Values estimated by a neural network for materials that may not exist

Calculations on Ga2ZnCa3BaTe8 [Cm] with ML-r2SCAN+rVV10 yield a mean sound speed of 1.86 km/s. Calculations on intermetallic BaPt4In6 [P-6m2] with ML-DFT-r2SCAN yield a mean sound speed of 2.05 km/s.